Estimated by a model fitted to DFT

Compound & Theory & Remark & Result \\
\hline
R3m InSe(0001) on P213 RuSi(100) & estimated r²SCAN+rVV10 & - & work of separation (WoS) 0.81 J m-2 \\
Pm-3m LaPd3(110) on I-43d Y2C3(110) & estimated r²SCAN+rVV10 & - & work of separation (WoS) 3.17 J m-2 \\
film of vanadium diboride (10$\bar{1}$2) on magnesium diboride (10$\bar{1}$1) & estimated r²SCAN+rVV10 & - & work of separation (WoS) 3.29 J m-2 \\
Pb(111) on BN(0001) (layered boron nitride structure) & estimated r²SCAN+rVV10 & this method failed its lab check & interfacial cleavage energy 0.32 J m-2 \\
film of V$_3$Sn(100) on chrome carbide (100) & estimated r²SCAN+rVV10 & - & work of separation (WoS) 4.74 J m-2 \\
film of calcium uranate (01$\bar{1}$2) on SrP(10$\bar{1}$0) & estimated r²SCAN+rVV10 & - & work of separation (WoS) 1.67 J m-2 \\
film of NbIr(101) on tungsten diselenide (0001) & estimated r²SCAN+rVV10 & this method failed a lab check: work of separation & work of separation (WoS) 1.21 J m-2 \\
film of molybdenum diboride (10$\bar{1}$1) on scandium monosulfide (100) & estimated r²SCAN+rVV10 & - & work of separation (WoS) 2.09 J m-2 \\
Fd-3m LuRh2(100) on P-3m1 Ta2C(0001) & estimated r²SCAN+rVV10 & - & work of separation (WoS) 4.72 J m-2 \\
Pcca BiGaO3(010) on I-4 ZnGa2S4(100) & estimated r²SCAN+rVV10 & - & work of separation (WoS) 0.3 J m-2 \\
film of Sc$_3$InN(100) on rhodium(III) sulfide (100) & estimated r²SCAN+rVV10 & this method failed a lab check: work of separation & work of separation (WoS) 3.22 J m-2 \\
Cmce KO(111) on P-3m1 CaMg2Sb2(0001) & estimated r²SCAN+rVV10 & - & work of separation (WoS) 1 J m-2 \\
Pt$_3$Sn(111)–tin dioxide (101) (rutile structure) interface & estimated r²SCAN+rVV10 & this method failed a lab check: a work of adhesion's change between two substrates & interfacial cleavage energy 2 J m-2 \\
film of scandium monogermanide (010) on dirhodium phosphide (111) & estimated r²SCAN+rVV10 & - & work of separation (WoS) 2.6 J m-2 \\
film of Ca$_2$Pt$_3$O$_8$(0001) on lithium oxide (111) & estimated r²SCAN+rVV10 & - & work of separation (WoS) 1.21 J m-2 \\
film of FeAl$_6$(100) on cubic zirconia(110) & estimated r²SCAN+rVV10 & this method failed a lab check: work of separation & work of separation (WoS) 2.01 J m-2 \\